{"formula": "Nb2CaS6", "sg": "#55", "case": "V_Ca migration, ion charge: 2, path: the easiest", "xc": "ML-r2SCAN on a learned potential's paths", "migration barrier [eV]": 0.98}
{"formula": "Sc2SiSe", "sg": "#141", "case": "V_Se migration, path: the easiest", "xc": "ML-r2SCAN on a learned potential's paths", "migration barrier [eV]": 2.64}
{"formula": "MgCN2", "sg": "I-42d", "case": "Mg migration by the interstitial mechanism, charge: 2, path: the easiest", "xc": "ML-r2SCAN on a learned potential's paths", "migration barrier [eV]": 0.34}
{"formula": "AgAu2V3O12", "sg": "C2/c", "case": "O migration by the interstitial mechanism, charge: -2, path: the easiest", "xc": "ML-r2SCAN+U on a learned potential's paths", "migration barrier [eV]": 1.03}
{"formula": "RuNiAs4", "sg": "#10", "case": "V_Ni migration, path: the easiest", "xc": "ML-r2SCAN on a learned potential's paths", "migration barrier [eV]": 2.42}
{"formula": "SbNOF6", "sg": "#199", "case": "V_F migration, ion charge: -1, path: the easiest", "xc": "ML-r2SCAN on a learned potential's paths", "migration barrier [eV]": 0.32}
{"formula": "InMgCaSiAs", "sg": "#156", "case": "magnesium diffusing interstitially, ion charge: 2, path: the easiest", "xc": "ML-HSE06 on a learned potential's paths", "migration barrier [eV]": 0.58}
{"formula": "Ga3InS4", "sg": "#11", "case": "indium diffusing interstitially, ion charge: 3, path: the easiest", "xc": "ML-HSE06 on a learned potential's paths", "migration barrier [eV]": 0.56}
{"formula": "AlMn3C2", "sg": "#194", "case": "V_Al migration, path: the easiest", "xc": "ML-r2SCAN on a learned potential's paths", "migration barrier [eV]": 0.83}
{"formula": "Mn3MoNbP5", "sg": "#58", "case": "molybdenum diffusing interstitially, path: the easiest", "xc": "ML-r2SCAN+rVV10 on a learned potential's paths", "migration barrier [eV]": 1.20}
{"formula": "fcc Cu", "case": "copper diffusing interstitially, path: the easiest", "xc": "ML-r2SCAN on a learned potential's paths", "migration barrier [eV]": 0.07}
{"formula": "ZnAgCa4", "sg": "#123", "case": "V_Ag migration, path: the easiest", "xc": "ML-r2SCAN on a learned potential's paths", "migration barrier [eV]": 1.08}